Machine-learned estimates follow: all values approximate what the named method would give, and none is a calculation or measurement. Some random noise has been added.

If you need the defect binding energy (pair and separate parts all uncharged, positive means bound) for an extra B atom between lattice sites with Zr substituting for La as its nearest neighbour in rhombohedral LaAlO3, ML-predicted HSE06 gives 2.6 eV.
For the Ti3Au/Si(001) interface with interstitial Ta (remark: an idealized interface), we find the ML-predicted r2SCAN energy of segregation (dopant at the optimal interface site minus dopant in the semiconductor) to be -2.8 eV.
With ML-predicted r2SCAN, the segregation energy (minimum dopant energy over interface sites minus its energy within the semiconductor) for the Al_Si substitutional defect at an interface site in the ZrGa (relaxed from COD 1522708)/Si(110) stack (remark: an idealized interface) is -1.3 eV.
Here the neutral-state binding energy for interstitial H in the first coordination shell of Ba at a site normally held by Ca in fluorite CaF2 is given by ML-predicted HSE06 as about 1.49 eV.
Modelling an overlayer of Rh(001) on bixbyite-type In2O3(110) with F impurities at 3.4e14 cm⁻² at the buried interface (remark: not checked against measurements) with ML-predicted r2SCAN, one finds that the relaxed work of separation (impurity left on the energetically preferred surface) is about 1.23 J/m².
In the case of a defect pair in germanium with Y substituting for Ge next to substitutional Re, the binding energy (drop in energy from two distant neutral defects to one neutral pair) from ML-predicted HSE06 is about 1.55 eV.
Based on ML-predicted HSE06, the pair binding energy for the nearest-neighbour pair of an extra Al atom between lattice sites and the Pt_i defect in zinc-blende ZnS (remark: all defects neutral) is estimated at 1.92 eV.
According to ML-predicted HSE06, the trap binding energy (last interstitial only, all species neutral, positive if trapped) for the complex formed when the Co_i defect joins the MgV cluster in Ge equals about 1.82 eV.
[ML-predicted HSE06] The stepwise interstitial binding energy for a vacancy decorated with four Mg on adjacent substitutional sites in Si (Fd-3m) with the Pd_i defect attached (remark: all defects neutral) is 2.72 eV.
The ML-predicted r2SCAN+rVV10 data give the work of separation (relaxed separated slabs minus the joined interface, per unit area, with the impurity on its preferred side) for an interface holding N at 0.60 monolayer coverage between CuAu(101) and C54-type TiSi2(111) (remark: this method has passed no lab check, and failed one on pairs that react) as 1.7 J/m2.
Result for N on the Si sublattice at the boundary between Si(110) and a film of ZrB12 (remark: an idealized interface), ML-predicted r2SCAN level, interface segregation energy (lowest-energy interface site minus semiconductor bulk site): -1.9 eV.
The ML-predicted HSE06 data give the neutral-state binding energy for the nearest-neighbour pair of interstitial Zr and Cu occupying one Ge site in SiGe, ordered as zinc blende (the real alloy is random) as 2.5 eV.
For Hf occupying one Si site in the first coordination shell of C at an interstitial site in Si (Fd-3m), ML-predicted HSE06 gives the binding energy (cost of moving the two defects far apart, all species neutral) as 2.1 eV.
